At the ML model of a learned potential level, amorphous Sb87Al13 oxynitride with 7% N shows a density of 4.68 g/cm³. At the ML-DFT-r2SCAN level, the (01-15) face of Ce2Y2CrO10 [R-3m, no. 166] shows an ionization potential of 6.52 eV. At the ML-DFT-r2SCAN level, the (001) surface of Sc7Sn8 [P2/m] shows a surface energy of 0.86 J/m2. At the ML-DFT-r2SCAN level, Y15Al15Ir10Pd2Pt3 [R-3m] shows a resistivity at 300 K of 69 μΩ cm. According to ML-DFT-r2SCAN, Zr2Pt3Pd5 [Cmc21, no. 36] has a plasma energy in r2SCAN of 2.88 eV. According to ML-DFT-r2SCAN, Na3Pr6Sb2BrO15 [Cmcm, no. 63] has a hole mass of 4.2 m_e. At the ML-r2SCAN+rVV10 level, non-crystalline Ti0.79La0.21Ox (remark: a learned potential made the glass) shows a Young's modulus of 112 GPa. According to ML-DFT-r2SCAN, the (111) face of TiMn2S4 [Fd-3m, no. 227] (from the bulk band edges) has an ionization potential of 4.94 eV. According to ML-HSE06+SOC, the GaAlP (Ga fraction 0.125)/InAlN (In fraction 0.3125) heterojunction grown on GaN(0001) (remark: this method failed a lab check) has a hole barrier from the first layer into the second of 0.25 eV. At the ML-DFT-r2SCAN level, Zn2Sc2O5 [Pnma] shows a formation energy of -2.81 eV/atom. At the ML-r2SCAN+rVV10 level, Th4AlAs3 [C2221] shows a predicted band gap of 0.00 eV. According to ML-DFT-HSE06, the (001) face of BiZn2PO6 [P-1, no. 2] (from the bulk band edges) has an ionization potential of 7.04 eV. According to ML-r2SCAN with HSE06's shift, non-crystalline barium silicon boron oxynitride (Ba0.45Si0.36B0.19O0.758N0.465) (remark: a learned potential made the glass; this method failed a lab check) has a predicted Tauc gap of 4.05 eV. According to ML-r2SCAN, from the Fermi surface, Pt5Ge [C2/m, no. 12] has a mean plasma frequency of 3.97 eV. At the ML-DFT-r2SCAN level, Y2Cu(SO4)2(TeO3)2 [P-1, no. 2] (for T = 300 K) shows an isotopically pure lattice thermal conductivity of 2.26 W/(m K). At the ML-DFT-r2SCAN level, LiMgLuH6 [P-1, no. 2] shows an electron effective mass of 0.71 m_e. According to ML-r2SCAN+rVV10, non-crystalline Hf0.74B0.26Ox (remark: a learned potential made the glass) has a formation energy of -3.46 eV/atom. At the ML-DFT-r2SCAN level, FeSi2O4 [Ima2] shows a bulk modulus of 70 GPa. At the ML-r2SCAN+rVV10 level, non-crystalline yttrium boron oxynitride (Y0.84B0.16O1.018N0.321) (remark: a learned potential made the glass) shows a density of 4.85 g/cm³. At the ML-r2SCAN+rVV10 with HSE06 band edges level, a CaMg2Sb2 (0001) (P-3m1)/barium titanate (100) (P4mm) stack shows a valence offset (film less substrate) of 3.48 eV. At the ML-r2SCAN+rVV10 level, C34H28CaN2O8P2 [C2, no. 5] shows a formation energy of -0.32 eV/atom. At the ML-DFT-r2SCAN level, amorphous Hf6Se80S14 (remark: a learned potential made the glass) shows a static dielectric constant of 8.5. According to ML-DFT-r2SCAN, Bi2O2(SO3) [P1, no. 1] has a static dielectric constant of 35.7. At the ML-r2SCAN+rVV10 with HSE06 band edges level, the silver (111)/lithium niobate (11−20) (lithium niobate structure) interface shows an electron barrier of 0.77 eV. According to ML-r2SCAN+rVV10, Mg2YAg5Se6 [C2/m, no. 12] (for T = 300 K) has an isotopically pure lattice thermal conductivity of 0.49 W/(m K). According to ML-DFT-r2SCAN, largely disordered Ta3Mo in contact with zirconia (remark: a learned potential made the glass) has a unrelaxed work of separation of 3.73 J/m². At the ML-r2SCAN with HSE06 band edges level, Au2Ga on aluminum nitride (10-10) (remark: this method failed a lab check) shows an electron barrier of 2.72 eV. At the ML-DFT-r2SCAN level, amorphous SiO2/HfO2 with an oxide layer of 75% V and 25% Nd (remark: a learned potential made the glass; this method failed a lab check; the HfO2 is largely crystalline) shows a threshold shift of -0.287 V. According to ML-r2SCAN on a learned potential's paths, Se migration by the vacancy mechanism in Tl2In4Se9 [Pnnm] (charge: -2, path: the easiest) has a migration barrier of 0.77 eV. According to ML-DFT-r2SCAN, a dilute Rh solute in Au has a heat of solution from its element of 0.53 eV. According to ML-r2SCAN+rVV10, CsTb5P4S14 [C2/m, no. 12] (remark: 4f levels left out) has a predicted band gap of 2.31 eV. At the ML-DFT-r2SCAN level, PtGa2 on silicon (100) shows an interface energy of 0.76 J/m².